Approximate values from a learned model:

[ML-r²SCAN] Ti2H4Rb2N2O5 [P21/c]: r2SCAN E_g w/o SOC = 3.77 eV
[ML-r²SCAN] tetragonal Cl11 Dy2 Rb3 Se1 [I4/mmm, #139] (remark: 4f levels left out): r2SCAN E_g w/o SOC = 2.69 eV
[ML-r²SCAN] orthorhombic B1 O2 [Fddd, #70]: r2SCAN E_g w/o SOC = 5.03 eV
[ML-r²SCAN] monoclinic Ac2 K3 Np1 Te6 [C2/m, #12]: r2SCAN E_g w/o SOC = 1.63 eV
[ML-r²SCAN] monoclinic potassium tetrathiovanadate [C2, #5]: r2SCAN E_g w/o SOC = 1.70 eV
[ML-r²SCAN] hexagonal Fr1 O2 Rh1 [P6_322, #182]: r2SCAN E_g w/o SOC = 1.52 eV
[ML-r²SCAN] CaO2 [Pnma]: r2SCAN E_g w/o SOC = 3.17 eV
[ML-r²SCAN] monoclinic Al5 Ba3 Be2 H1 O13 [Cm, #8]: r2SCAN E_g w/o SOC = 4.73 eV
[ML-r²SCAN] monoclinic Cl18 I6 In3 K6 Na3 Zr2 [P2_1/c, #14]: r2SCAN E_g w/o SOC = 1.56 eV
[ML-r²SCAN] CsHf4O7N [Cm]: r2SCAN E_g w/o SOC = 4.17 eV
[ML-r²SCAN] monoclinic Mg1 Se3 Zn2 [Cc, #9]: r2SCAN E_g w/o SOC = 2.31 eV
[ML-r²SCAN] orthorhombic As16 Ga6 Mg9 Si11 [Pnma, #62]: r2SCAN E_g w/o SOC = 0.71 eV
[ML-r²SCAN] rhombohedral ordered Mg0.75Cd0.25Cl2 [R-3m, #166]: r2SCAN E_g w/o SOC = 4.93 eV
[ML-r²SCAN] monoclinic C11H9ISb4S [Pc, #7]: r2SCAN E_g w/o SOC = 1.71 eV
[ML-r²SCAN] Ag2SnF6 [Fm-3m]: r2SCAN E_g w/o SOC = 2.18 eV
[ML-r²SCAN] monoclinic Be1 Ce1 Cl1 I7 Ru1 [P2_1/c, #14]: r2SCAN E_g w/o SOC = 0.51 eV
[ML-r²SCAN] monoclinic C10H14ClPO3 [P2_1/c, #14]: r2SCAN E_g w/o SOC = 4.09 eV
[ML-r²SCAN] tetragonal Ba7 Ca9 O24 Ra2 Ti3 [I-4m2, #119]: r2SCAN E_g w/o SOC = 3.35 eV
[ML-r²SCAN] monoclinic Cs1 Ge1 Ir1 S3 [P2_1/m, #11]: r2SCAN E_g w/o SOC = 1.19 eV
[ML-r²SCAN] rhombohedral Cu2 O1 Se3 Y2 [R3, #146]: r2SCAN E_g w/o SOC = 1.71 eV
[ML-r²SCAN] Ca5Sn2P6 [Pbam]: r2SCAN E_g w/o SOC = 0.75 eV
[ML-r²SCAN] monoclinic H1 K1 O6 P2 [C2/c, #15]: r2SCAN E_g w/o SOC = 6.17 eV
[ML-r²SCAN] Cs4Sr5Sm4Ge2O17 [I-4] (remark: 4f levels left out): r2SCAN E_g w/o SOC = 3.94 eV
[ML-r²SCAN] Mn14H12Cl3N5Os [C2/c]: r2SCAN E_g w/o SOC = 1.07 eV
[ML-r²SCAN] monoclinic Br1 Fr1 O8 Sb2 [C2/m, #12]: r2SCAN E_g w/o SOC = 2.28 eV
[ML-r²SCAN] monoclinic Br2 I4 Rb2 Tc1 [C2/m, #12]: r2SCAN E_g w/o SOC = 1.22 eV
[ML-r²SCAN] orthorhombic K6 O2 S1 [Immm, #71]: r2SCAN E_g w/o SOC = 1.49 eV
[ML-r²SCAN] TeP2S9 [P4mm]: r2SCAN E_g w/o SOC = 1.57 eV
[ML-r²SCAN] rhombohedral Ga2 Mg1 S2 Te2 [R-3m, #166]: r2SCAN E_g w/o SOC = 1.87 eV
[ML-r²SCAN] orthorhombic As2 Sb2 Sr5 [Cmce, #64]: r2SCAN E_g w/o SOC = 0.62 eV
[ML-r²SCAN] monoclinic thallium chromate [C2/m, #12]: r2SCAN E_g w/o SOC = 2.42 eV
[ML-r²SCAN] monoclinic Cu2 O4 Pb1 [C2/m, #12]: r2SCAN E_g w/o SOC = 0.28 eV